Estimates, from a fitted model

For each compound: ML-estimated formation enthalpy [eV atom⁻¹]; ML-estimated melting temperature T_m [K]
Sb4Sn7Se13 is -0.38, 887
praseodymium trihydride is -0.60, 1357
V$_{2}$SnF$_{6}$ is -2.79, 1036
Cs$_{2}$EuBr$_{4}$ is -2.20, 964
Gd$_{3}$Fe$_{2}$ClO$_{7}$ is -2.92, 1902
Ce$_{2}$Al is -0.31, 1031
CsHgBr1.47F1.53 is -1.71, 706
Ni$_{2}$LaGa is -0.48, 1343
Pt0.19F0.81 is -1.39, 586
Ni$_{5}$Au (space group Cmmm) is -0.01, 1541
YAgF$_{4}$ is -3.32, 1163
Fe$_{1.69}$Ga$_{0.31}$O$_{3}$ is -1.78, 1687
KBiSeS is -0.81, 1098
MgIr is -0.31, 1762
Ge$_{3}$Nb$_{4}$W is -0.43, 2252
LiH$_{2}$SO$_{3}$ (space group P2$_{1}$/c) is -1.47, 525
In$_{3}$AsSe$_{3}$ is -0.57, 1169
NdAl7O12 is -3.51, 1974
BiS$_{0.19}$Se$_{0.81}$I is -0.36, 802
FeCu2Ir is 0.02, 1392
Dy$_{0.0242}$Nb$_{1.1858}$Te$_{2}$ is -0.57, 1583
CaNd$_{2}$ (space group P6/mmm) is -0.03, 1098
NaCdSbI$_{3}$Cl$_{11}$ is -0.83, 444
Ag3P2Pd9Ru is -0.28, 1314
Sm$_{3}$S$_{5}$ is -2.30, 1968
Cs2LiCeH6 is -0.52, 849
LiCu is -0.05, 751
AgCClO is -0.58, 519
ScNb$_{10}$Re$_{2}$ is -0.11, 2244
Ga$_{3}$C$_{2}$Cl$_{9}$O$_{31}$ is -0.40, 438
KErCl$_{4}$ is -2.51, 936
TiNi2P is -0.87, 1661